Machine-learning estimates, not calculations

{"formula": "c-BN", "case": "Mg occupying one B site paired with C at an interstitial site at nearest-neighbour distance", "xc": "surrogate HSE06", "binding energy (positive if they attract) (Fermi level at mid-gap) [eV]": 1.23}
{"formula": "beta-Si3N4", "case": "Hf substituting for Si next to a vacant Si site", "xc": "estimated HSE06", "binding energy associated with Hf_Si(0) + v_Si(0) + h⁺ → Hf_Si–v_Si(+1) [eV]": 1.46}
{"formula": "B4 ZnO", "case": "complex of K substituting for Zn and substitutional Ni on the Zn sublattice", "xc": "ML-estimated HSE06", "binding energy, neutral complex from neutral partners [eV]": 1.08}
{"formula": "4H-SiC", "case": "K on Si's site next to K on Si's site", "xc": "estimated HSE06", "fixed-charge binding energy (q = -4) [eV]": -0.06}
{"formula": "orthorhombic Si2N2O", "case": "nearest-neighbour pair of Ga substituting for Si and the Te_O substitutional defect", "xc": "ML-predicted HSE06", "complex binding energy, Ga_Si(-1) + Te_O(0) → Ga_Si–Te_O(-1) [eV]": 0.28}
{"formula": "fcc Ir", "case": "B in interstitial configuration", "xc": "ML-predicted r2SCAN", "diffusion barrier [eV]": 1.37}
{"formula": "zircon-type ZrSiO4", "case": "nearest-neighbor pair of a Nb atom occupying a Si site and substitutional Be on the Zr sublattice", "xc": "surrogate HSE06", "binding energy for Be_Zr(-2) + Nb_Si(-1) → Be_Zr–Nb_Si(-3) [eV]": 0.11}
{"formula": "monoclinic HfO2", "sg": "P21/c", "case": "O vacancy next to a single N atom replacing O", "xc": "estimated HSE06", "binding energy (positive if they attract) (N_O(-1) + v_O(0) → N_O–v_O(-1)) [eV]": 0.08}
{"formula": "zinc-blende InP", "case": "Ga_P substitutional defect immediately neighbouring the C_In substitutional defect", "xc": "surrogate HSE06", "complex binding energy, C_In(+1) + Ga_P(+2) → C_In–Ga_P(+3) [eV]": 1.26}
{"formula": "c-Si", "case": "complex of carbon on the silicon site and palladium replacing a silicon atom", "xc": "estimated HSE06", "binding energy of the -1 complex [eV]": 0.52}
{"formula": "fluorite CaF2", "case": "H_i-N_i pair", "xc": "ML-estimated HSE06", "energy released by the reaction H_i(-1) + N_i(-1) → H_i–N_i(-2) [eV]": -0.29}
{"formula": "zinc-blende GaSb", "case": "substitutional Cl on the Sb sublattice paired with Mg in place of one Ga atom", "xc": "estimated HSE06", "remark": "shallow levels aren't counted", "distance of the 0/-1 level below the conduction band [eV]": 0.17}
{"formula": "zinc-blende ZnSe", "sg": "F-43m", "case": "Ge_Zn-La_Zn pair", "xc": "ML-HSE06", "binding energy (positive if they attract) (Ge_Zn(0) + La_Zn(+1) → Ge_Zn–La_Zn(+1)) [eV]": 0.27}
{"formula": "GeO2", "case": "Ga_Ge-V_Ge pair, q = -5, rutile", "xc": "estimated HSE06", "rate-limiting migration barrier [eV]": 2.31}
{"formula": "ZnTe", "sg": "F-43m", "case": "Se migration by the vacancy mechanism, zinc-blende, on Te's site, paired with a vacancy of Te, charge 0", "xc": "ML-estimated r2SCAN", "migration enthalpy [eV]": 1.97}
{"formula": "α-GaN", "case": "Mn atom at an interstitial site beside Sc on the Ga site", "xc": "ML-predicted HSE06", "binding energy (positive if they attract) (Fermi level at mid-gap) [eV]": 0.31}
{"formula": "cubic Y2O3", "case": "C_i-O_i complex", "xc": "ML-estimated HSE06", "pair binding energy (C_i(+2) + O_i(-2) → C_i–O_i(0)) [eV]": 2.26}
{"formula": "CdTe", "case": "interstitial N [-2], zinc-blende", "xc": "ML-estimated r2SCAN", "diffusion barrier [eV]": 1.08}
{"formula": "monoclinic ZrO2", "case": "complex of Sc on the Zr site and Te substituting for O", "xc": "surrogate HSE06", "binding energy for Sc_Zr(-1) + Te_O(0) → Sc_Zr–Te_O(-1) [eV]": 0.43}
{"formula": "zinc-blende GaP", "case": "-1 state of I atom at an interstitial site", "xc": "surrogate HSE06", "diffusion barrier [eV]": 0.99}
{"formula": "rock-salt TiN", "case": "He(i)", "xc": "surrogate r2SCAN", "rate-limiting migration barrier [eV]": 0.64}
{"formula": "rutile TiO2", "case": "Co_i interstitial beside Ag in place of one Ti atom", "xc": "estimated HSE06", "reaction energy gain for Ag_Ti(-1) + Co_i(+2) → Ag_Ti–Co_i(+1) [eV]": 0.69}
{"formula": "w-AlN", "case": "B_Al substitutional defect and substitutional In on the Al site side by side", "xc": "ML-predicted HSE06", "pair binding energy at total charge 0 [eV]": 0.18}
{"formula": "cuprite (Cu2O)", "case": "Fe_Cu substitution next to hafnium on the copper site", "xc": "ML-predicted HSE06", "binding energy (positive if they attract) (between neutral defects) [eV]": 0.58}